Compound, Space group, Theory, Elastic constant (C44) [GPa]
Ca15La2YGa9Ag24, "P6/mmm, #191", ML-r²SCAN, 23.0
Fe6Bi2P, R3m, ML-r²SCAN, 30.7
Sc5CoPb4, "P4/mmm, #123", ML-r²SCAN, 32.8
Zn2WO4F, "C2/m, #12", ML-r2SCAN+U, 46.1